Estimates for ideal, clean interfaces

Formula; Functional; Remark; Work of separation [J/m²]
P-6m2 WC(10-10) on Fm-3m GdSb(100); surrogate r2SCAN+rVV10; -; 2.46
Fm-3m YSb(100) on P63/mmc MoTe2(0001); surrogate r2SCAN+rVV10; this method failed a lab check: work of separation; 0.38
tetragonal CoSn2 (100) on cubic BP (111)B; surrogate r2SCAN+rVV10; this method failed a lab check: work of separation; 1.76
Pm-3m YPt3(111) on R-3m Sb2Te3(0001); surrogate r2SCAN+rVV10; this method failed a lab check: work of separation; 1.29
cubic CdSe (100) on orthorhombic BaZnOS (010); surrogate r2SCAN+rVV10; -; 0.54
SiC (110) [F-43m] on monoclinic HfS3 (001); surrogate r2SCAN+rVV10; -; 0.79
I4/m Nb5Te4(110) on P42/mnm FeF2(101); surrogate r2SCAN+rVV10; this method failed a lab check: work of separation; 1
Pm-3m MgPd(100) on Pm-3m VTc(111); surrogate r2SCAN+rVV10; -; 3.83
TiSi2 (001) [Fddd] on body-centered cubic Li (111); surrogate r2SCAN+rVV10; -; 1.85
Fm-3m Rb2Te(111) on P-3m1 MgCl2(0001); surrogate r2SCAN+rVV10; -; 0.17
6H SiC (0001)A on hexagonal LiO (0001); surrogate r2SCAN+rVV10; -; 5.01
cubic MgPd (110) on cubic YIr2 (100); surrogate r2SCAN+rVV10; -; 3.02
L12 ScRh3 (111) on fcc Cu (111); surrogate r2SCAN+rVV10; -; 3.57
rhombohedral Pt3Te4 (0001) on hexagonal Zr5Ge3 (0001); surrogate r2SCAN+rVV10; -; 1.96
monoclinic HfO2 (10-1) on yellow TlI (010); surrogate r2SCAN+rVV10; -; 0.53
pyrochlore Bi2Ru2O7 (111) on cubic LiCl (100); surrogate r2SCAN+rVV10; this method failed a lab check: work of separation; 0.41